# Estimates from a network trained on simulations for materials that may not exist (not simulated directly)

ML-DFT (r2SCAN) predicts that Ta6InSb [P6mm] has a Drude plasma frequency of 2.70 eV.
ML-r2SCAN+rVV10 gives Cu$_{3}$Au(111)/MgF$_{2}$(110) (remark: this method failed a lab check) an interface separation energy of 0.54 J m⁻².
ML-r2SCAN+U gives BaLa$_{2}$Cu$_{2}$Ru$_{2}$PbO$_{12}$ [I$\bar{4}$] a formation energy from the elements of -2.01 eV/atom.
an ML model of the study of a defect (r2SCAN+rVV10, against HSE06's band edges) predicts that a Ge atom occupying an Am lattice site (Ge$_\text{Am}$) in NaAmW$_{2}$O$_{8}$ [I$\bar{4}$] (remark: further charges may be stable) has a defect formation energy (DFE) with E$_{F}$ at the center of the band gap, under defect-favoring growth conditions of 1.93 eV.
ML-DD-RSH-CAM predicts that a Li atom occupying a Ca lattice site (Li$_\text{Ca}$) in Ca$_{2}$Al$_{2}$Hf$_{2}$O$_{9}$ [Pbcn] (remark: further charges may be stable) has an acceptor level (0/-) above E$_{v}$ of 2.36 eV.
ML-r2SCAN+rVV10 gives the Sr–Mg antisite pair in SrMg$_{2}$Bi$_{2}$ [P$\bar{3}$m1] (charge: 0) a formation energy of a pair of neighbouring anti-site defects of 2.25 eV.
ML-DFT (r2SCAN) gives the β-Ga$_{2}$O$_{3}$(100)/MoNi$_{3}$ interface an interface energy of 2.24 J m⁻².
an ML model of a dielectric-dependent hybrid+SOC predicts that β-AlGaO3/β-AlIn0.25Ga0.75O3 on β-Ga2O3(010) (remark: this method failed a lab check) has a conduction band discontinuity ΔE$_{c}$ (positive if higher in β-AlIn$_{0.25}$Ga$_{0.75}$O$_{3}$) of -0.47 eV.
ML-r2SCAN+rVV10 predicts that amorphous Ga$_{7}$Sn$_{93}$ alloy (remark: a learned potential made the glass) has an energy of formation ΔE$_{f}$ of 0.13 eV/atom.
ML-r2SCAN+rVV10 gives NaAuCl$_{3}$ [C2/m] an electron effective mass of 0.73 mₑ.
ML-r2SCAN+rVV10 predicts that Na$_{3}$InAs$_{2}$ [Pbca] has a shear modulus of 17.4 GPa.
ML-hybrid DFT (HSE06) gives Eu on Ra's site in RaAl4O7 [Pnma] (remark: further charges may be stable) a donor level (+/0) above E$_{v}$ of 2.28 eV.